At the ML-r2SCAN and HSE06 level, Sr2CuTeO6 (strontium copper tellurate) [I4/mmm] shows a highest polar longitudinal frequency of 763 cm-1.
According to ML-r2SCAN+rVV10 and HSE06, Cs2TiMn10Ag2Cl30 [P-3m1] has a highest polar longitudinal frequency of 323 cm-1.